Estimated by a model fitted to DFT

Task: estimate the ML-predicted r2SCAN+rVV10 result for BaMg2Bi2 (10-11) [P-3m1] grown on BaTe2 (100) [I4/mcm].
Answer: work of separation (WoS) 0.51 J/m2

Q: What does ML-predicted r2SCAN+rVV10 give for In (001) [I4/mmm] grown on Cr3Si (111) [Pm-3n]?
A: The work of separation (WoS) is 2.76 J/m2.

Q: What does ML-predicted r2SCAN+rVV10 give for Nb5Si3 (110) [I4/mcm] grown on Mo3Ga (110) [Pm-3n]?
A: The work of separation (WoS) is 4.8 J/m2.

Task: estimate the ML-predicted r2SCAN+rVV10 result for GaSb (110) [F-43m] grown on WSe2 (0001) [P63/mmc].
Answer: work of separation (WoS) 0.24 J/m2